Estimates for ideal, clean interfaces

Q: What does ML-estimated r²SCAN+rVV10 give for P4/mmm TiAl(110) on Cmcm V2B3(010)?
A: The work of interfacial separation is 4.4 J/m².

Task: estimate the ML-estimated r²SCAN+rVV10 result for P-3m1 CaMg2Bi2(10-11) on Fm-3m CdF2(110).
Answer: work of interfacial separation 1.3 J/m²

Task: estimate the ML-estimated r²SCAN+rVV10 result for Co2B (110) covered by A15 W (111).
Answer: work of interfacial separation 6.4 J/m²

Q: What does ML-estimated r²SCAN+rVV10 give for PrSF (001) covered by In4Sn3O12 (100)?
A: The work of interfacial separation is 0.9 J/m².

Q: What does ML-estimated r²SCAN+rVV10 give for trigonal SiO2 (10-11) covered by MgNb2O6 (010)?
A: The work of interfacial separation is 2.4 J/m².

Q: What does ML-estimated r²SCAN+rVV10 give for P4/mmm NbIr(101) on P63mc Ru7B3(0001)?
A: The work of interfacial separation is 5.1 J/m².

Task: estimate the ML-estimated r²SCAN+rVV10 result for NbAu2 (11-20) covered by Mo2N (001).
Answer: work of interfacial separation 3.5 J/m²

Q: What does ML-estimated r²SCAN+rVV10 give for SnWO4 (010) covered by Ba3SnO (110) (remark: this method failed a lab check: work of separation)?
A: The work of interfacial separation is 1.3 J/m².

Q: What does ML-estimated r²SCAN+rVV10 give for Fm-3m ThN(111) on P4/nmm InBi(001)?
A: The work of interfacial separation is 1.8 J/m².

Task: estimate the ML-estimated r²SCAN+rVV10 result for BiOCl (001) covered by NbP (001) (remark: this method failed a lab check: work of separation).
Answer: work of interfacial separation 1 J/m²

Task: estimate the ML-estimated r²SCAN+rVV10 result for RhF3 (10-14) covered by Ga (111) (remark: this method failed a lab check: work of separation).
Answer: work of interfacial separation 2.9 J/m²

Q: What does ML-estimated r²SCAN+rVV10 give for Fm-3m Co2MnGa(100) on R-3m RbLuS2(0001) (remark: this method failed a lab check: work of separation)?
A: The work of interfacial separation is 0.4 J/m².